Estimated by a model fitted to DFT

At the surrogate r²SCAN+rVV10 level, Nb₃Pt (110) on FeNi₃ (100) shows a work of separation (WoS) of 4.86 J/m².
According to surrogate r²SCAN+rVV10, AgCuS (110) on RbLaS₂ (101̄1) has a work of separation (WoS) of 0.75 J/m².
According to surrogate r²SCAN+rVV10, F-43m CdS(100) on Cmc21 Cs2Se3(010) has a work of separation (WoS) of 0.53 J/m².
At the surrogate r²SCAN+rVV10 level, TiW (111) [bcc (111)] on CdTe (111)B (remark: this method failed a lab check: work of separation) shows a work of separation (WoS) of 2.13 J/m².
At the surrogate r²SCAN+rVV10 level, Pm-3m Ti3AlC(111) on Im-3m Na(110) shows a work of separation (WoS) of 1.58 J/m².
At the surrogate r²SCAN+rVV10 level, GdAlO₃ (001) on ferroelectric orthorhombic HfO₂ (110) shows a work of separation (WoS) of 2.57 J/m².
According to surrogate r²SCAN+rVV10, P-3m1 Co2AlSi2(0001) on Fm-3m Rb2Se(111) (remark: this method failed a lab check: work of separation) has a work of separation (WoS) of 0.44 J/m².
At the surrogate r²SCAN+rVV10 level, Ru (101̄1) on AuI (001) (remark: this method failed a lab check: work of separation) shows a work of separation (WoS) of 1.29 J/m².
At the surrogate r²SCAN+rVV10 level, a film of Pt₃Sn (111) on NiGe (011) (remark: this method has passed no lab check, and failed one on pairs that react) shows an interfacial cleavage energy of 2.59 J/m².
According to surrogate r²SCAN+rVV10, ZrPtGe (100) on CoAsS (100) (remark: this method failed a lab check: work of separation) has a work of separation (WoS) of 3.11 J/m².
According to surrogate r²SCAN+rVV10, Fm-3m ScSe(100) on P4/nmm Ba2OTe(001) (remark: this method failed a lab check: work of separation) has a work of separation (WoS) of 0.29 J/m².
According to surrogate r²SCAN+rVV10, BiO₂ (100) on Ca₂SiO₄ (010) has a work of separation (WoS) of 1.47 J/m².
According to surrogate r²SCAN+rVV10, Zr(0001) on Ta2O5(100) (B-type pentoxide structure) (remark: this method failed a lab check: a work of adhesion's change between two substrates) has an interfacial cleavage energy of 3.08 J/m².
According to surrogate r²SCAN+rVV10, a film of Zn (0001) on Nb-terminated NbB₂ (0001) (remark: this method has passed no lab check, and failed one on pairs that react) has an interfacial cleavage energy of 3.43 J/m².
According to surrogate r²SCAN+rVV10, Cs₂O (0001) on HfSe₃ (101̄) has a work of separation (WoS) of 0.37 J/m².
According to surrogate r²SCAN+rVV10, CdBr₂ (0001) on Sr₃SiO (100) has a work of separation (WoS) of 0.67 J/m².
According to surrogate r²SCAN+rVV10, Zr₂Si (001) on Co₂AlSi₂ (0001) has a work of separation (WoS) of 4.09 J/m².
At the surrogate r²SCAN+rVV10 level, TaIr₃ (111) on BaO (100) (remark: this method failed a lab check: work of separation) shows a work of separation (WoS) of 1.33 J/m².
According to surrogate r²SCAN+rVV10, Al (110) on Zn (0001) has a work of separation (WoS) of 1.36 J/m².
At the surrogate r²SCAN+rVV10 level, Au (111) on K₂Se₃ (110) (remark: this method failed a lab check: work of separation) shows a work of separation (WoS) of 0.68 J/m².
According to surrogate r²SCAN+rVV10, ZrN (100) on ScPtSb (110) (remark: this method failed a lab check: work of separation) has a work of separation (WoS) of 1.72 J/m².
According to surrogate r²SCAN+rVV10, Pb(001) on Li-ended LiAlO2(101) (γ-LiAlO2 structure) (remark: this method failed a lab check: a work of adhesion's change between two substrates) has an interfacial cleavage energy of 0.35 J/m².
According to surrogate r²SCAN+rVV10, Cmcm NiB(010) on Fm-3m AcH2(111) has a work of separation (WoS) of 2 J/m².
At the surrogate r²SCAN+rVV10 level, NiAl (110) on PtCoO₂ (011̄2) shows a work of separation (WoS) of 2.68 J/m².